Surrogate-model predictions for real and hypothetical materials

ML-HSE run on glassy As25Ga9S66 (remark: a learned potential made the glass) finished: estimated gap without tail states = 2.45 eV
ML-r²SCAN run on amorphous Si56Y44 oxynitride with 40% N (remark: a learned potential made the glass) finished: estimated gap with tail states = 3.45 eV
ML-HSE run on amorphous As71La19Y10 oxide (remark: a learned potential made the glass) finished: estimated gap with tail states = 4.74 eV
ML-HSE run on amorphous Se59Y21Mg20 oxide (remark: a learned potential made the glass) finished: estimated gap with tail states = 4.61 eV
ML-HSE run on glassy Al0.68Y0.2Sc0.12O1.265N0.156 (remark: a learned potential made the glass) finished: estimated gap with tail states = 4.48 eV
ML-HSE run on amorphous Sb81Ti19 oxynitride with 22% N (remark: a learned potential made the glass) finished: estimated gap with tail states = 2.77 eV
ML-HSE run on amorphous Ge46Si7Se21Te26 (remark: a learned potential made the glass) finished: estimated gap without tail states = 1.48 eV
ML-r²SCAN run on amorphous Al44Si37Y12Ta7 oxynitride with 20% N (remark: a learned potential made the glass) finished: estimated gap with tail states = 3.43 eV
ML-r²SCAN run on glassy Si0.58Mg0.42O0.909N0.448 (remark: a learned potential made the glass) finished: estimated gap with tail states = 3.31 eV
ML-HSE run on glassy Ga35Se65 (remark: a learned potential made the glass) finished: estimated gap without tail states = 2.33 eV
ML-HSE run on glassy Si0.72La0.28O1.519N0.227 (remark: a learned potential made the glass) finished: estimated gap with tail states = 4.86 eV
ML-HSE run on glassy 84Ta2O5-11.3TiO2-4.7Y2O3 (mol%) (remark: a learned potential made the glass) finished: estimated gap with tail states = 4.45 eV